Surrogate-model predictions

Within ML-estimated r²SCAN+rVV10, Fm-3m ScSe(100) on P4/nmm ThOS(001) (remark: this method failed a lab check: work of separation) is found to have an ideal work of separation of 1.5 J m⁻².
Pm-3m CuAu3(100) on P4_2/mnm RuO2(100) was studied in ML-estimated r²SCAN+rVV10, where its ideal work of separation equals 1.69 J m⁻².